Estimated by a model fitted to DFT

With ML-predicted DFT-HSE06, we obtain for the nitrogen–gallium complex (Nᵢ–Ga_O) in corundum (aluminum(III) oxide) a binding energy (Ga_O⁵⁺ + Nᵢ²⁺ → (Ga_O-Nᵢ)⁷⁺, > 0 is attractive) of -1.72 eV.

Calculations on the silicon–sulfur complex (Si_O–S_O) in β-gallium sesquioxide (C2/m) with surrogate DFT-HSE06 (remark: shallow levels aren't counted) yield an ε(4+/6+) − Ev of 1.03 eV.

Calculations on F on O's site next to Hf on Be's site in wurtzite BeO (P63mc) with ML-DFT-HSE06 (remark: shallow levels aren't counted) yield an ε(5-/3-) − Ev of 9.49 eV.

With ML-estimated DFT-HSE06, we obtain for the gallium–carbon complex (Ga_N–C_N) in hexagonal boron nitride (remark: shallow levels aren't counted) an ε(1-/0) − Ev of 3.27 eV.

With estimated DFT-HSE06, we obtain for the zinc–strontium complex (Zn_In–Sr_In) in indium monophosphide a binding energy (p-type limit, EF = Ev, > 0 is attractive) of 0.56 eV.

With estimated DFT-r2SCAN, we obtain for cadmium diffusing interstitially in ordered Si₀.₅Ge₀.₅ (F4̄3m) (ordered zinc-blende, charge state 0) a migration barrier of 1.07 eV.

Calculations on the sodium–fluorine complex (Naᵢ–Fᵢ) in α-quartz silicon(IV) oxide (P3₂21) with surrogate DFT-HSE06 yield a binding energy (n-type limit, EF = Ec, > 0 is attractive) of -0.08 eV.

With estimated DFT-HSE06, we obtain for the vacancy–nitrogen complex (V_O–N_O) in monoclinic hafnium(IV) oxide (P2₁/c) a binding energy (neutral defects, > 0 is attractive) of 2.88 eV.

Calculations on the nitrogen–magnesium complex (N_Si–Mg_Si) in 4H-carborundum with surrogate DFT-HSE06 (remark: shallow levels aren't counted) yield an ε(0/1+) − Ev of 0.37 eV.

With surrogate DFT-HSE06, we obtain for Mn on Al's site next to a vacancy of N in wurtzite AlN (P63mc) a binding energy (Mn_Al¹⁻ + V_N¹⁻ → (Mn_Al-V_N)²⁻, > 0 is attractive) of 1.08 eV.

Calculations on the niobium–germanium complex (Nb_Mg–Ge_Mg) in magnesium monoxide with ML-estimated DFT-HSE06 (remark: shallow levels aren't counted) yield an ε(2-/1-) − Ev of 6.09 eV.

With ML-estimated DFT-HSE06, we obtain for the yttrium–titanium complex (Y_Ge–Ti_Ge) in quartz-type germanium(IV) oxide a binding energy (Ti_Ge⁰ + Y_Ge⁰ → (Ti_Ge-Y_Ge)⁰, > 0 is attractive) of 0.46 eV.

With surrogate DFT-HSE06, we obtain for the chlorine–carbon complex (Clᵢ–C_As) in aluminium arsenide a binding energy (C_As¹⁻ + Clᵢ¹⁺ → (C_As-Clᵢ)⁰, > 0 is attractive) of 1 eV.

With ML-predicted DFT-HSE06, we obtain for S on N's site next to W on Ga's site in wurtzite GaN (P63mc) (remark: shallow levels aren't counted) an ε(2+/3+) − Ev of 1.05 eV.

Calculations on the carbon–silver complex (C_S–Ag_Mo) in 2H-moly disulfide (P6₃/mmc) with estimated DFT-HSE06 (remark: shallow levels aren't counted) yield an ε(2-/1-) − Ev of 1.03 eV.

With ML-DFT-r2SCAN, we obtain for diffusion of the Mg_N-V_N complex in zirconium(III) nitride (Fm3̄m) (rock-salt) a migration barrier of 3.65 eV.